Task: estimate the ML-r²SCAN result for LiIn₁₀Ag₃Se₁₇ [F4̄3m, cubic] (evaluated at temperature T = 300 K).
Answer: monoisotopic lattice thermal conductivity 1.3 W/mK

Task: estimate the ML-r²SCAN result for Ge7As7P24 [P-1].
Answer: r2SCAN-BTE orientationally averaged lattice thermal conductivity at 300 K in the isotopically pure limit 9 W/mK